We used a machine-learned model to estimate what the named method would give for every value below; these are not calculations or measurements. Some random noise has been added.

The short answer is that the ML-r2SCAN+rVV10 work of separation (relaxed, with the impurity staying on whichever surface gives the lower energy) for a layer of Cu(001) on a substrate of rock salt-type TaN(001) with S at a dose of 6.2e14 cm^-2 sandwiched between them (remark: this method has passed no lab check, and failed one on pairs that react) is 1.3 J/m^2.
ML-r²SCAN film-substrate work of separation (including relaxation, with the impurity remaining on the surface where it is more stable) for Ni(111) on AlN(10-10) with 4.1 O atoms per square nanometre where the two meet (remark: not checked against measurements): about 1.8 J/m^2.
Using ML-r²SCAN, we find that the impurity-modified work of separation for the Sb(0001)/MoO2(010) junction incorporating 5.6e14 atoms/cm² of F (remark: not checked against measurements) is 0.0 J/m^2.
For the separation energy per unit area (after relaxation, impurity kept on the side that minimizes the energy) for the Cu(111)/V2O5(001) interface with 8.6 atoms/nm² of Mg (remark: not checked against measurements), the ML-r²SCAN value is 1.3 J/m^2.
For Sr(111) on Ta2C(01-11) with Cr at 10.8 atoms per nm² trapped beneath the film (remark: this method has passed no lab check, and failed one on pairs that react), we find the ML-r2SCAN+rVV10 work of separation (relaxed separated slabs minus the joined interface, per unit area, with the impurity on its preferred side) to be 2.15 J/m^2.
Result for the Ir(111)/YF3(111) interface after the addition of O at a coverage of 0.44 ML (remark: not checked against measurements), ML-r²SCAN level, relaxed separation work: about 0.3 J/m^2.
The work of adhesion (energy per area to part the interface into relaxed surfaces, leaving the impurity where the energy is lower) obtained with ML-r2SCAN+rVV10 for an overlayer of Ca(001) on B-terminated ZrB2(0001) with a sheet density of 6.7e14 Cl atoms per cm² at the buried interface (remark: this method has passed no lab check, and failed one on pairs that react) is about 3.3 J/m^2.
